Machine-learning estimates, not calculations

Formula & Theory & Remark & Work of separation [J m-2] \\
\hline
bcc Cr(111) covered by hexagonal NbAu2(10-11) & estimated r2SCAN+rVV10 & - & 3.7 \\
LiF(110) with a NiAl(110) overlayer & estimated r2SCAN+rVV10 & this method failed a lab check: a work of adhesion's change between two substrates & 0.7 \\